# Approximate values from a learned model for real and hypothetical materials

Q: What does ML-r²SCAN+rVV10 give for a (11-21)-oriented DyKCs2Cl6 surface [P-62m, hexagonal]?
A: The filled surface states above valence top is 0.523 eV.

Task: estimate the ML-r²SCAN+rVV10 result for Sn6AsSe3Te2 [C2/m, monoclinic].
Answer: interband ε2 (1 eV) 10.3

Task: estimate the ML-r²SCAN result for AuNiF6 [R-3, rhombohedral].
Answer: transverse sound speed 2.05 km/s

Task: estimate the ML-r²SCAN+rVV10 result for RbKTiSe3 [C2/m].
Answer: hole density of states mass 3.50 m_e

Q: What does ML-r²SCAN+rVV10 shifted to the HSE06 gap give for Rb2SeO4 [C2/m, monoclinic]?
A: The refractive index at long wavelengths is 1.595.

Q: What does ML-r²SCAN give for the neutral carbon vacancy (VC) in Al4Zr2C5 [R-3m, rhombohedral] (carbon chemical potential at its upper limit)?
A: The change of net moment is -0.02 μB.

Task: estimate the ML-r²SCAN+rVV10 result for P4/mmm CuAu(001) on P21/c XeF4(10-2).
Answer: shortest distance across 1.79 Å

Task: estimate the ML-HSE06 result for MnZn3S4 [Pmn2_1, orthorhombic].
Answer: predicted least direct gap 3.51 eV

Task: estimate the ML-r²SCAN result for Ti2VY2CuAl2 [P-4m2].
Answer: colour CIELAB (L*) 76.1

Q: What does ML-r²SCAN+rVV10 give for fluorite thorium dioxide (110) deposited on cubic tin telluride (111)?
A: The interface dipole is -1.68 eV.

Q: What does ML-r²SCAN give for RhUSi3 [I4mm, tetragonal]?
A: The interband ε2 (1.25 eV) is 29.8.

Q: What does ML-r²SCAN give for ordered Ba1.5Sr0.5CaMoO6 [P1, triclinic]?
A: The formation energy with spin-orbit coupling is -2.94 eV/atom.

Task: estimate the ML-r²SCAN result for ZnRh2Pd3 [Cmmm, orthorhombic].
Answer: least unscreened plasma energy over polarisations 3.94 eV

Task: estimate the ML-r²SCAN+rVV10 result for C18H17BrO4 [P-1].
Answer: predicted least direct gap 3.20 eV

Task: estimate the ML-r²SCAN result for WRu4Al2Sc4Hf [R3m, rhombohedral].
Answer: elastic constant (C11) 247 GPa

Q: What does ML-r²SCAN give for Ba2Mg2Sn2S7 [P3m1]?
A: The distance to the next valence band is 0.720 eV.

Q: What does ML-r²SCAN give for CoAl8 [R3, rhombohedral]?
A: The net moment is 0.001 μB per atom.

Task: estimate the ML-r²SCAN result for BaZn3Si4Ag8Te12Se4 [P6_3/mmc, hexagonal].
Answer: hole density of states mass 0.99 m_e

Q: What does ML-r²SCAN+rVV10 give for AlNd4Te3 [I4/mmm, tetragonal]?
A: The universal anisotropy index is 2.00.

Task: estimate the ML-r²SCAN result for SrAg2F7 [C2/c] (at 300 K).
Answer: lattice thermal conductivity in 100 nm grains 1.30 W/(m K)

Q: What does ML-r²SCAN give for Rh2TbSi2 [I2_13, cubic]?
A: The bulk over shear modulus is 2.42.

Task: estimate the ML-r²SCAN result for In2CuBPd2 [P2_1/m, monoclinic].
Answer: formation energy with spin-orbit coupling -0.20 eV/atom

Task: estimate the ML-r²SCAN result for a neutral Ga vacancy in Zr3GaN2 [P63/mmc].
Answer: change of the net moment by a vacancy 0.003 μB

Task: estimate the ML-r²SCAN+rVV10 result for an iridium(111) coating on BaO-terminated barium zirconate (001) (cubic perovskite structure) (remark: this method failed a lab check).
Answer: contact angle 135 degrees